Approximate values from a learned model for known or invented materials (not first-principles results)

Crystal  Symmetry  System  Theory  Remark  Result
La2ZnAu4Al3  P-4m2  -  ML-r²SCAN  -  E_f -0.77 eV per atom
ordered GaSb0.5As0.5  #8  -  ML-r2SCAN+rVV10  -  rigidity modulus 39.7 GPa
C4H6O7Sr  P21  -  ML-r2SCAN+rVV10  -  bulk elastic modulus 37.4 GPa
Ho8Cd3Rh4Au3  #89  -  ML-r²SCAN  -  E_f -0.80 eV per atom
Mn(CO3)(RuO4)  #146  -  ML-r2SCAN+U+rVV10  -  hole mass 8.3 m_e
junction between β-In0.5Al1.5O3 and β-Ga1.75In0.25O3, (001) orientation, at the in-plane lattice constant of β-Al0.5In0.5GaO3  -  -  an ML model of a dielectric-dependent hybrid with spin–orbit coupling  this method failed a lab check  valence-band offset (β-Al1.5In0.5O3 minus β-In0.25Ga1.75O3) -0.30 eV
CeYPaO6  #44  -  ML-r²SCAN  -  ε_s 27.6
Sc4AsSe4  C2/m  (100) surface  ML-r2SCAN+rVV10  -  surface energy per unit area 0.67 J m-2